- Mg$_9$As$_3$Ir$_2$Ru$_4$ (Cmc2$_1$, #36): ML-HSE06 estimated VBM–CBM gap 0.00 eV
- Ca$_2$Sn$_3$Ta$_2$O$_{13}$ (P$\bar{1}$, #2): ML-DD-r2SCANH with r2SCAN's spin-orbit coupling estimated VBM–CBM gap 5.88 eV
- CuTi$_2$SbO$_6$ (R3, #146): ML-HSE06 estimated VBM–CBM gap 2.02 eV
- Mo$_5$W$_4$Se$_{15}$S$_3$ (P2$_1$, #4): ML-HSE06 estimated VBM–CBM gap 1.38 eV
- Na4Al7InGa4Se16 (Fmm2): ML-DD-r2SCANH with spin-orbit coupling estimated VBM–CBM gap 2.77 eV
- C$_{14}$H$_{22}$O$_8$V$_2$S$_2$ (P$\bar{1}$, #2): ML-HSE06 estimated VBM–CBM gap 3.22 eV
- lithium perrhenate (I$\bar{4}$, #82): ML-HSE06 estimated VBM–CBM gap 6.10 eV
- La$_2$In$_{10}$GePd$_{24}$ (C2/c, #15): ML-HSE06 estimated VBM–CBM gap 0.00 eV